{"formula": "LiCoAsO4", "sg": "Pnma", "xc": "ML-r2SCAN+rVV10", "effective mass of electrons [m0]": 0.53}
{"formula": "SrCaPoS", "sg": "Fm-3m, #225", "xc": "ML-r2SCAN+rVV10", "effective mass of electrons [m0]": 0.39}
{"formula": "K4ZrO4", "sg": "P-1, #2", "xc": "ML-r2SCAN", "effective mass of electrons [m0]": 0.56}
{"formula": "Ag2Al2TeSe3", "sg": "C2", "xc": "ML-r2SCAN+rVV10", "effective mass of electrons [m0]": 0.174}
{"formula": "RbHoO2", "sg": "Cmcm, #63", "xc": "ML-r2SCAN", "effective mass of electrons [m0]": 0.49}
{"formula": "LiInAs2O7", "sg": "C2", "xc": "ML-r2SCAN", "effective mass of electrons [m0]": 0.41}
{"formula": "Na3Cu2CoO6", "sg": "C2/m, #12", "xc": "ML-r2SCAN", "effective mass of electrons [m0]": 2.21}
{"formula": "Ca4TiV2RhO13", "sg": "Cm, #8", "xc": "ML-r2SCAN+U", "effective mass of electrons [m0]": 9.2}
{"formula": "Si16H8F2N2O2", "sg": "P-1", "xc": "ML-r2SCAN+rVV10", "effective mass of electrons [m0]": 0.85}
{"formula": "RbAuPSe2S", "sg": "C2/m, #12", "xc": "ML-r2SCAN+rVV10", "effective mass of electrons [m0]": 0.37}
{"formula": "C8H15ClFNO4", "sg": "P-1, #2", "xc": "ML-r2SCAN+rVV10", "effective mass of electrons [m0]": 7.9}
{"formula": "Ag6TaNbS8", "sg": "P-4m2", "xc": "ML-r2SCAN+rVV10", "effective mass of electrons [m0]": 1.52}
{"formula": "C10H12INO6S", "sg": "P1, #1", "xc": "ML-r2SCAN+rVV10", "effective mass of electrons [m0]": 6.6}
{"formula": "VPdCl4", "sg": "Cc, #9", "xc": "ML-r2SCAN+rVV10", "effective mass of electrons [m0]": 5.1}
{"formula": "Ba4AlNbO8", "sg": "Cmmm, #65", "xc": "ML-r2SCAN+rVV10", "effective mass of electrons [m0]": 1.14}
{"formula": "AlInBiB5O12", "sg": "P2_1, #4", "xc": "ML-r2SCAN", "effective mass of electrons [m0]": 1.77}
{"formula": "LaBi7Se6S6", "sg": "P1", "xc": "ML-r2SCAN+rVV10", "effective mass of electrons [m0]": 0.30}
{"formula": "Tl3FeBr4", "sg": "I4/mmm", "xc": "ML-r2SCAN+rVV10", "effective mass of electrons [m0]": 1.42}
{"formula": "MgSe2Cl6", "sg": "C2/c, #15", "xc": "ML-r2SCAN+rVV10", "effective mass of electrons [m0]": 2.22}
{"formula": "BaGdIO6", "sg": "P312, #149", "xc": "ML-r2SCAN", "effective mass of electrons [m0]": 0.72}
{"formula": "Li2MgNiF6", "sg": "R3, #146", "xc": "ML-r2SCAN+U+rVV10", "effective mass of electrons [m0]": 36}
{"formula": "Be3FeO4", "sg": "P-43m, #215", "xc": "ML-r2SCAN", "effective mass of electrons [m0]": 5.0}
{"formula": "Na3MnO4", "sg": "Pmn21", "xc": "ML-r2SCAN+U", "effective mass of electrons [m0]": 9.4}
{"formula": "SrAlTi(PO4)3", "sg": "R3c, #161", "xc": "ML-r2SCAN+U", "effective mass of electrons [m0]": 18.4}
{"formula": "ordered Sn0.75Ge0.25Se", "sg": "Pm, #6", "xc": "ML-r2SCAN+rVV10", "effective mass of electrons [m0]": 0.273}
{"formula": "FeScSe3", "sg": "P-1, #2", "xc": "ML-r2SCAN+rVV10", "effective mass of electrons [m0]": 3.4}
{"formula": "NaNiTlBr6", "sg": "P312, #149", "xc": "ML-r2SCAN+U+rVV10", "effective mass of electrons [m0]": 0.98}
{"formula": "Ra4Y2Fe2O11", "sg": "Pmc2_1, #26", "xc": "ML-r2SCAN+U", "effective mass of electrons [m0]": 8.7}
{"formula": "GaI2F", "sg": "P6_3/m, #176", "xc": "ML-r2SCAN", "effective mass of electrons [m0]": 0.68}
{"formula": "Cs6CaBr8", "sg": "Fm-3m, #225", "xc": "ML-r2SCAN+rVV10", "effective mass of electrons [m0]": 0.41}
{"formula": "K4Si5O12", "sg": "I-4", "xc": "ML-r2SCAN", "effective mass of electrons [m0]": 0.53}
{"formula": "Ba2MgBe2RhF13", "sg": "C2/m", "xc": "ML-r2SCAN", "effective mass of electrons [m0]": 15.1}